Estimated by a model fitted to DFT

We ran ML-r2SCAN+rVV10 on Cmcm ScSi(001) on a R3̄c Al₆Ge₅(101̄1) substrate (remark: this method failed a lab check: work of separation) and found that its work of separation W_sep is 2.09 J m-2. We ran ML-r2SCAN+rVV10 on P6/mmm NbB₂(0001) on a R3̄m PtCoO₂(0001) substrate and found that its work of separation W_sep is 7.03 J m-2. We ran ML-r2SCAN+rVV10 on Pnma SrRuO3(010) on F-43m AlP(100) (remark: this method failed a lab check: work of separation) and found that its work of separation W_sep is 2.46 J m-2. We ran ML-r2SCAN+rVV10 on P6₃/mmc Re(101̄0) on a R3̄m RbLaS₂(0001) substrate (remark: this method failed a lab check: work of separation) and found that its work of separation W_sep is 0.35 J m-2. When I-42m Cu2HgSiTe4(001) on Fm-3m LiH(100) is calculated with ML-r2SCAN+rVV10, the work of separation W_sep is 0.52 J m-2. We ran ML-r2SCAN+rVV10 on P6/mmm HfB₂(0001) on a P2₁2₁2 Pd₇Se₄(110) substrate and found that its work of separation W_sep is 4.5 J m-2. When F4̄3m CdS(110) on a P2₁/c La₂SiO₅(101̄) substrate is calculated with ML-r2SCAN+rVV10, the work of separation W_sep is 0.82 J m-2. We ran ML-r2SCAN+rVV10 on I4/m Zr₅Te₄(110) on an I4/mmm La₂BiO₂(103) substrate and found that its work of separation W_sep is 0.99 J m-2.